Estimates from a network trained on simulations for known or invented materials

When the junction between AlAsSb (25% Sb) and In0.125Al0.375Ga0.5As on InP(001) is calculated with ML-HSE06 + spin-orbit coupling (remark: this method failed a lab check), the VBO (first layer relative to the second layer) is -0.10 eV.
We ran ML-r²SCAN on Cd3Tl on amorphous Al2O3 (remark: a learned potential made the glass) and found that its work per unit area to separate the interface without relaxation is 0.39 J m-2.
When the F-43m AlP(100)/I-43d Bi4Ge3O12(110) heterojunction is calculated with ML-r2SCAN+rVV10 with HSE06 band edges, the VBO (film relative to the substrate) is 1.68 eV.
We ran ML-r²SCAN on Te in the Cu matrix (T = 400 K) and found that its free energy of solute segregation to grain boundaries is -0.97 eV.